# Surrogate-model predictions for known or invented materials

monoclinic RuAgF₅ (space group C2/c), point defect Ca_{Ag}, optimal growth conditions for forming the defect by ML-r²SCAN+rVV10 with HSE06 band edges (remark: further charges may be stable) → formation energy with Fermi level in mid gap 0.8 eV
a-SiO₂/a-HfO₂ (oxide layer: 50% Ce + 50% V) by ML-r²SCAN (remark: a learned potential made the glass; this method failed a lab check; the HfO2 is largely crystalline) → threshold shift -0.44 V
HfO₂ covered by crystalline Hf₃ZrN₄, with 2 O/nm² at the interface by ML-r²SCAN (remark: a learned potential made the glass) → unrelaxed work of separation 4.3 J/m²
interface of ZnO with AlGaN (Al fraction 0.6875), strained to Mg₀.₂₅Zn₀.₇₅O (0001) by ML-HSE06 with spin–orbit coupling (remark: this method failed a lab check) → electron barrier from the first layer into the second 1.1 eV
monoclinic Cu₂Pd₃Ti₂ (space group C2/m), one titanium and one palladium atom with their lattice sites swapped, charge: 0 by ML-r²SCAN → energy to exchange two nearby atoms 0.9 eV
InGa2Bi6Sb3 (space group Amm2) by ML-r²SCAN+rVV10 → shear modulus 17 GPa
amorphous Ti oxide by ML-r²SCAN+rVV10 (remark: a learned potential made the glass) → Young's modulus 124 GPa
triclinic CoZn₃Hg₈Se₁₂ (space group P1) by ML-r²SCAN+rVV10 → formation energy -0.4 eV per atom
amorphous Nb57Si43 oxide by ML-r²SCAN (remark: a learned potential made the glass) → static dielectric constant 11
interface of KNbO₃ with PbSnO₃, strained to PbHfO₃ (001) by an ML model of a dielectric-dependent hybrid with spin–orbit coupling (remark: this method failed a lab check) → electron barrier from the first layer into the second 0.5 eV
hexagonal Zr (zirconium) (space group P6/mmm), Ag in dilute solid solution by ML-r²SCAN → heat of solution from its element 0.3 eV
Cu (001) on B-terminated AlB₂ (101̄4) by ML-r²SCAN+rVV10 (remark: this method failed a lab check) → work of separation 3.0 J/m²